# Values estimated by a neural network for possibly hypothetical materials (not first-principles results)

We ran ML-r2SCAN on gallium nitride (10-10) covered by Zr₃In and found that its interface energy E_int is -1.19 J/m^2.